# Properties predicted by machine learning

Task: estimate the ML-r2SCANh result for Ac6MoO12 (No. 148).
Answer: high-frequency dielectric constant 4.2

Task: estimate the ML-r²SCAN result for K2Cr2NpS6 (C2/m).
Answer: electronic contribution to the dielectric constant from r2SCAN 5.8

Q: What does ML-r²SCAN give for BaZrSe3 (P-1)?
A: The electronic contribution to the dielectric constant from r2SCAN is 9.

Q: What does ML-r2SCAN+rVV10 and HSE06 give for AgSeF5 (Pnma)?
A: The high-frequency dielectric constant is 2.5.

Q: What does ML-HSE06 give for La6TeO12 (P1)?
A: The high-frequency dielectric constant is 3.8.

Task: estimate the ML-r2SCAN+U and HSE06 result for Mn3MoO6 (R-3).
Answer: high-frequency dielectric constant 5.9

Q: What does ML-r²SCAN give for Au8La4O16Tl3Y (No. 15)?
A: The high-frequency dielectric constant is 5.9.

Task: estimate the ML-HSE06 result for AlK4Li3Pd6S10 (No. 72).
Answer: high-frequency dielectric constant 5.3